Machine-learning estimates, not calculations

## Cu2SnTe3(101) (Imm2) on top of LuS(100) (Fm-3m)
surrogate r2SCAN+rVV10 results
work of separation: 0.89 J/m²

## P63/mmc Zr(0001) on P-3m1 HfSe2(0001)
surrogate r2SCAN+rVV10 results
remark: this method failed a lab check: work of separation
work of separation: 1.75 J/m²

## P63/mmc Hf2S(0001) on P6/mmm YCu5(10-10)
surrogate r2SCAN+rVV10 results
work of separation: 3.59 J/m²

## P63/mmc Hf(10-11) on Ima2 Ba2In2O5(100)
surrogate r2SCAN+rVV10 results
remark: this method failed a lab check: work of separation
work of separation: 4.35 J/m²

## YGe(001) (Cmcm) on top of Fe3Si(110) (Fm-3m)
surrogate r2SCAN+rVV10 results
work of separation: 2.34 J/m²

## BaWO4(001) (I41/a) on top of CuAlO2(01-12) (R-3m)
surrogate r2SCAN+rVV10 results
work of separation: 0.96 J/m²

## PdSi(111) (MnP type)/Cu(111) interface
surrogate r2SCAN+rVV10 results
remark: this method has passed no lab check, and failed one on pairs that react
work of separation: 2.66 J/m²

## Cu(111) (Fm-3m) on top of NbPd3(112) (I4/mmm)
surrogate r2SCAN+rVV10 results
work of separation: 3.58 J/m²

## F-43m ZnS(110) on P42/mnm MgF2(110)
surrogate r2SCAN+rVV10 results
work of separation: 0.3 J/m²

## Pnnm CaBr2(110) on P63/mmc BN(0001)
surrogate r2SCAN+rVV10 results
work of separation: 0.21 J/m²

## MnPt(101) (P4/mmm) on top of LuPO4(110) (I41/amd)
surrogate r2SCAN+rVV10 results
remark: this method failed a lab check: work of separation
work of separation: 0.93 J/m²

## R-3m NaErS2(10-14) on Pnma NdScO3(001)
surrogate r2SCAN+rVV10 results
work of separation: 1.09 J/m²